Surrogate-model predictions

At the ML-HSE06 level, a B atom occupying a Si site paired with Ga substituting for Si in diamond cubic Si (space group Fd-3m) (remark: shallow levels aren't counted) shows a ε(0/-1) − E_V of 0.21 eV. According to surrogate HSE06, the 1NN complex of a single Si atom replacing Ca with interstitial F in CaF2 (space group Fm-3m) has a binding energy (positive if they attract) (Si_Ca(0) + F_i(-1) → Si_Ca–F_i(-1)) of 0.67 eV. According to estimated HSE06, Mg on the In sublattice directly beside one Cu atom in an interstitial position in bixbyite In2O3 (space group Ia-3) has an energy lowering upon pairing, Mg_In(-1) + Cu_i(+1) → Mg_In–Cu_i(0) of 0.83 eV. According to ML-HSE06, interstitial Ag diffusion in C (space group Fd-3m) (diamond-cubic, charge +2) has a kinetic barrier to long-range diffusion of 2.18 eV. According to estimated r2SCAN, migration of interstitial antimony in Si3N4 (space group P63/m) (β-phase, charge +3) has a migration barrier of 0.36 eV. According to surrogate r2SCAN, vacancy-mediated C_O (V_O partner), q = -2 in ZrSiO4 (space group I41/amd) (zircon-type) has a migration barrier of 3.91 eV. At the ML-predicted r2SCAN level, the interstitial In atom in the +1 charge state in ZnTe (space group F-43m) (zinc-blende) shows a migration barrier of 1.05 eV. At the surrogate HSE06 level, the nearest-neighbour configuration of Ga substituting for O and Zr on the Mg sublattice in MgO (space group Fm-3m) shows a binding energy (positive if they attract) (Ga_O(-1) + Zr_Mg(0) → Ga_O–Zr_Mg(-1)) of 1.04 eV. At the ML-HSE06 level, P on the Hf sublattice adjacent to interstitial Cl in hafnon (HfSiO4) shows a binding energy of the complex formed via P_Hf(+1) + Cl_i(0) → P_Hf–Cl_i(+1) of 1.38 eV. According to ML-HSE06, the In-on-Al substitution and the Fe_i defect on neighbouring sites in alpha-Al2O3 (space group R-3c) has an association energy for In_Al(0) + Fe_i(+3) → In_Al–Fe_i(+3) of 0.1 eV. According to ML-predicted HSE06, Na at a Si site next to Nb replacing a Si atom in Si2N2O (space group Cmc21) has a defect-pair binding energy for Na_Si(+1) + Nb_Si(+1) → Na_Si–Nb_Si(+2) of 0.28 eV. At the surrogate HSE level, a complex of a cadmium-for-hafnium substitution and an interstitial vanadium atom in monoclinic hafnia (space group P2₁/c) shows an E_bind for Cd_{Hf} (q = -2) + vanadiumᵢ (q = +3) -> (Cd_{Hf}-vanadiumᵢ) (q = +1) (positive = bound) of 2.31 eV.